Surrogate-model predictions

P$\bar{3}$1c Ti$_3$O(10$\bar{1}$1) on an I4$_1$/amd TiO$_2$(112) substrate; surrogate r²SCAN+rVV10 (remark: this method failed a lab check: work of separation); ideal work of separation 2.72 J/m2